Predictions of a model fitted to DFT for real and hypothetical materials (not calculations).

compound; space group; case; theory; solution energy E_sol (elemental solute reference) [eV]
hexagonal Hf (hafnium); P6/mmm, hexagonal; isolated C impurity; ML-r²SCAN; 0.44
hexagonal Al (aluminum); P6₃/mmc, hexagonal; isolated Ta impurity; ML-r²SCAN; -0.54